Machine-learning estimates, not calculations

ML-predicted r2SCAN+rVV10 predicts that cubic PtAl(100)/rhombohedral RbLaO$_{2}$(10$\bar{1}$4) (remark: this method failed a lab check: work of separation) has an interface separation energy of 1 J/m².

ML-predicted r2SCAN+rVV10 gives rhombohedral LaAlO$_{3}$(01$\bar{1}$2)/cubic RbF(100) an interface separation energy of 0.6 J/m².

ML-predicted r2SCAN+rVV10 predicts that γ′-Cu$_{3}$Al(001)/face-centered cubic Ni(100) has an interface separation energy of 4.1 J/m².

ML-predicted r2SCAN+rVV10 predicts that Fm-3m Au(110) on C2/m Ni3Sn4(100) has an interface separation energy of 2.7 J/m².

ML-predicted r2SCAN+rVV10 predicts that LaInO$_{3}$(100) with an Al(001) overlayer (remark: this method failed a lab check: a work of adhesion's change between two substrates) has a work of interfacial separation per unit area of 1.9 J/m².

ML-predicted r2SCAN+rVV10 predicts that hexagonal PdTe(10$\bar{1}$0)/α-Mg$_{3}$Sb$_{2}$(10$\bar{1}$1) (remark: this method failed a lab check: work of separation) has an interface separation energy of 0.6 J/m².

ML-predicted r2SCAN+rVV10 gives cubic RuAl(100)/face-centered cubic Ni(100) an interface separation energy of 4.7 J/m².

ML-predicted r2SCAN+rVV10 gives Li$_{2}$SiO$_{3}$(100) with a Sc(0001) overlayer (remark: this method failed a lab check: a work of adhesion's change between two substrates) a work of interfacial separation per unit area of 1.1 J/m².

ML-predicted r2SCAN+rVV10 predicts that Fm-3m LaSe(100) on Fm-3m Th(111) has an interface separation energy of 1.3 J/m².

ML-predicted r2SCAN+rVV10 gives Fm-3m PrH2(110) on Pa-3 PtP2(110) (remark: this method failed a lab check: work of separation) an interface separation energy of 2.4 J/m².

ML-predicted r2SCAN+rVV10 gives hexagonal Tc(10$\bar{1}$0)/tetragonal Ba$_{2}$CaWO$_{6}$(110) (remark: this method failed a lab check: work of separation) an interface separation energy of 1.9 J/m².

ML-predicted r2SCAN+rVV10 gives α-Ta(100)/A15 Nb$_{3}$Au(100) an interface separation energy of 4.5 J/m².

ML-predicted r2SCAN+rVV10 gives β′-TaRu(101)/trigonal Pr$_{2}$O$_{2}$S(01$\bar{1}$1) (remark: this method failed a lab check: work of separation) an interface separation energy of 1.7 J/m².

ML-predicted r2SCAN+rVV10 predicts that YF$_{3}$(111) with a Ba(110) overlayer (remark: this method failed a lab check: a work of adhesion's change between two substrates) has a work of interfacial separation per unit area of 0.7 J/m².

ML-predicted r2SCAN+rVV10 gives hexagonal SrAg$_{5}$(0001)/body-centered tetragonal In(101) an interface separation energy of 1.7 J/m².

ML-predicted r2SCAN+rVV10 predicts that Fm-3m Pt(110) on P6222 CrSi2(10-10) (remark: this method failed a lab check: work of separation) has an interface separation energy of 5.1 J/m².

ML-predicted r2SCAN+rVV10 gives hexagonal WC(10$\bar{1}$0)/hexagonal Pt$_{2}$B(0001) an interface separation energy of 3.9 J/m².

ML-predicted r2SCAN+rVV10 predicts that monoclinic HfO$_{2}$(111)/monoclinic InNbO$_{4}$(010) has an interface separation energy of 1.4 J/m².

ML-predicted r2SCAN+rVV10 gives orthorhombic Ir$_{2}$Si(100)/hexagonal YGa$_{2}$(10$\bar{1}$1) an interface separation energy of 3.7 J/m².

ML-predicted r2SCAN+rVV10 gives Fm-3m Rh(111) on P-31m CdAs2O6(10-11) (remark: this method failed a lab check: work of separation) an interface separation energy of 1.6 J/m².

ML-predicted r2SCAN+rVV10 gives orthorhombic IrGe(001)/kesterite Cu$_{2}$ZnSnS$_{4}$(100) (remark: this method failed a lab check: work of separation) an interface separation energy of 1.5 J/m².

ML-predicted r2SCAN+rVV10 gives TaN(10$\bar{1}$0) [P$\bar{6}$m2]/cubic SiC$_{2}$N$_{4}$(110) (remark: this method failed a lab check: work of separation) an interface separation energy of 0.9 J/m².

ML-predicted r2SCAN+rVV10 predicts that cubic ScF$_{3}$(110)/α-ZnAl$_{2}$S$_{4}$(110) has an interface separation energy of 0.7 J/m².

ML-predicted r2SCAN+rVV10 gives α-Ti$_{2}$Se(100)/tetragonal MoO$_{2}$(001) an interface separation energy of 3.2 J/m².

ML-predicted r2SCAN+rVV10 predicts that α-Th(111)/monoclinic ZrO$_{2}$(110) (remark: this method failed a lab check: work of separation) has an interface separation energy of 1.7 J/m².

ML-predicted r2SCAN+rVV10 predicts that Pmmn Ag3Sn(001) on Fm-3m InTe(100) has an interface separation energy of 0.9 J/m².

ML-predicted r2SCAN+rVV10 gives tetragonal Cu$_{2}$ZnGeSe$_{4}$(001)/tetragonal AgAuF$_{4}$(100) an interface separation energy of 0.5 J/m².

ML-predicted r2SCAN+rVV10 gives WC-type ZrTe(10$\bar{1}$1)/trigonal SrMg$_{2}$N$_{2}$(10$\bar{1}$1) (remark: this method failed a lab check: work of separation) an interface separation energy of 1.3 J/m².

ML-predicted r2SCAN+rVV10 gives monoclinic Cu$_{2}$SiS$_{3}$(010)/cubic antiperovskite K$_{3}$AuO(110) an interface separation energy of 0.8 J/m².

ML-predicted r2SCAN+rVV10 predicts that bcc Na(110)/orthorhombic SrSn(001) has an interface separation energy of 0.7 J/m².

ML-predicted r2SCAN+rVV10 predicts that cubic AlSb(110)/monoclinic As$_{2}$Se$_{3}$(010) has an interface separation energy of 0.5 J/m².

ML-predicted r2SCAN+rVV10 gives P63/mmc Ti(0001) on Fd-3m ScNi2(111) an interface separation energy of 5.2 J/m².